Surrogate-model predictions

According to ML-r²SCAN+rVV10, P-43m Cu3TaTe4(100) on Pm-3m KZnF3(110) has a work of separation W_sep of 0.43 J m⁻².
According to ML-r²SCAN+rVV10, Dy(10-10) on top of MoSe2(0001) (remark: this method failed a lab check: work of separation) has a work of separation W_sep of 1.39 J m⁻².
According to ML-r²SCAN+rVV10, CsAu(110) on top of BaSnO3(110) has a work of separation W_sep of 0.98 J m⁻².
According to ML-r²SCAN+rVV10, Ca3SnO(100) on top of Zr3GeO8(001) has a work of separation W_sep of 1.59 J m⁻².
According to ML-r²SCAN+rVV10, HgF2(110) on top of NaLuS2(10-14) has a work of separation W_sep of 1.51 J m⁻².
According to ML-r²SCAN+rVV10, a NiAl(110)/sinoite-type Si2N2O(110) stack (remark: this method failed its lab check) has a work of separation W_sep of 1.65 J m⁻².
According to ML-r²SCAN+rVV10, a TiAl(101)/CuAl2-type Ni2B(101) stack (remark: this method has passed no lab check, and failed one on pairs that react) has a work of separation W_sep of 4.54 J m⁻².
At the ML-r²SCAN+rVV10 level, P63/mmc Ti2AlN(0001) on R-3m Ti8C5(01-12) shows a work of separation W_sep of 3.95 J m⁻².
According to ML-r²SCAN+rVV10, BaPd(111) on top of SnSe(100) [Pnma] (remark: this method failed a lab check: work of separation) has a work of separation W_sep of 0.97 J m⁻².
At the ML-r²SCAN+rVV10 level, Pd(100) on top of TiB2(10-12) shows a work of separation W_sep of 4.67 J m⁻².
At the ML-r²SCAN+rVV10 level, Cr2O3(01-12) on top of NdAlO3(10-14) shows a work of separation W_sep of 1.87 J m⁻².
According to ML-r²SCAN+rVV10, PtSi(011) on top of La2O2S(0001) (remark: this method failed a lab check: work of separation) has a work of separation W_sep of 1.64 J m⁻².
At the ML-r²SCAN+rVV10 level, TiO2(110) [P4_2/mnm] on top of Na3OCl(110) shows a work of separation W_sep of 0.68 J m⁻².
At the ML-r²SCAN+rVV10 level, V3Sb(110) on top of Ca(111) shows a work of separation W_sep of 2.31 J m⁻².
According to ML-r²SCAN+rVV10, Cu2CdGeTe4(001) on top of HfS2(0001) has a work of separation W_sep of 0.31 J m⁻².
At the ML-r²SCAN+rVV10 level, hexagonal YSi2(11-20) on top of NaBr(110) (remark: this method failed a lab check: work of separation) shows a work of separation W_sep of 0.37 J m⁻².
According to ML-r²SCAN+rVV10, Ta2Si(101) on top of Pt2Si3(10-10) has a work of separation W_sep of 3.33 J m⁻².
According to ML-r²SCAN+rVV10, TiSi(110) on top of ScTaO4(110) (remark: this method failed a lab check: work of separation) has a work of separation W_sep of 1.52 J m⁻².
According to ML-r²SCAN+rVV10, hexagonal C(0001) on top of Pd13Te3(100) has a work of separation W_sep of 0.72 J m⁻².
According to ML-r²SCAN+rVV10, Co2MnSi(110) on top of ZrRh3(110) has a work of separation W_sep of 4.48 J m⁻².
According to ML-r²SCAN+rVV10, Nb6C5(021) on top of AuZn(100) has a work of separation W_sep of 2.66 J m⁻².
At the ML-r²SCAN+rVV10 level, BaF2(111) on top of KCl(100) shows a work of separation W_sep of 0.24 J m⁻².
At the ML-r²SCAN+rVV10 level, an Y(0001)/A-type sesquioxide-type La2O3(0001) stack (remark: this method failed a lab check: a work of adhesion's change between two substrates) shows a work of separation W_sep of 1.55 J m⁻².
According to ML-r²SCAN+rVV10, PdTe(10-10) on top of PtAl(100) has a work of separation W_sep of 1.29 J m⁻².